Q: What does ML-r2SCAN+rVV10 give for ZrAg2Rb2Se2S2 [C2] (remark: without LO-TO splitting)?
A: The highest zone-center phonon is 360 cm⁻¹.